crystal & space group & case & functional & remark & result \\
\hline
Ga(010)/monolayer antimonene & - & - & ML-r2SCAN+rVV10 with HSE06 band edges & this method failed a lab check & electron barrier 0.78 eV \\
Al2Se5 & C2/m & - & ML-HSE06 & - & electronic permittivity 7.55 \\
ordered La$_4$Ta$_{0.5}$Nb$_{0.5}$Sn$_2$N$_2$ & No. 62 & - & ML-r²SCAN & - & energy of formation -1.14 eV/atom \\
amorphous B84Y9Ge7 oxide & - & - & ML-r2SCAN with HSE06's shift & a learned potential made the glass; this method failed a lab check & predicted Tauc gap 6.66 eV \\
amorphous Ba$_{49}$W$_{17}$B$_{34}$ alloy & - & - & ML-r²SCAN & a learned potential made the glass; the modulus is about 15% above a fully relaxed glass's & Young's modulus 23.8 GPa \\
Y$_6$SiP$_2$Te$_3$ & No. 12 & (001) face & ML-r2SCAN+rVV10 & - & work function 4.32 eV \\
Rb$_2$Pd$_3$Se$_4$ & No. 70 & Sr at the Rb position (SrRb) & ML-HSE06 & further charges may be stable & transition level above valence band (+1/0) 1.49 eV \\
ZnGaAlP$_2$Se & No. 31 & (230) face & ML-r²SCAN & - & ionization energy 5.80 eV \\
tetragonal MgH$_2$(100) grown on hexagonal CaAgP(10$\bar{1}$0) & - & - & ML-r2SCAN+rVV10 & this method failed a lab check & work of separation 1.15 J/m² \\
CdSiTe$_3$ & No. 162 & absolute temperature 300 K & ML-r2SCAN+rVV10 & - & isotopically pure lattice thermal conductivity 1.21 W/(m K) \\
ReAg$_{11}$P$_6$Sb$_{12}$Te$_6$ & No. 147 & (11$\bar{2}$1) face & an ML model of the study of adsorption in HSE06 (starting from r2SCAN's structures) & - & adsorption energy of H by HSE06 -0.45 eV \\
tin & No. 141 & Zr at infinite dilution & ML-r²SCAN & - & heat of solution from its element 0.24 eV \\
Ni$_2$AgSi$_4$ & No. 166 & - & ML-r²SCAN & - & energy of formation -0.23 eV/atom \\
LaCu$_2$ contact on BAs(001) & - & - & ML-r²SCAN & - & interface energy -0.84 J/m² \\
AlN & P63mc & Mg on Al's site & ML-r²SCAN & further charges may be stable & transition level above valence band (0/-1) 0.86 eV \\
Sr$_3$GeSe$_2$S$_2$ & No. 4 & - & ML-r2SCAN+rVV10 & - & predicted band gap 1.48 eV \\